# A fitted model's guesses for real and hypothetical materials (not first-principles results)

When MnTa₂Ge (space group #38) is calculated with ML-r2SCAN, the D_calc is 13 g cm⁻³.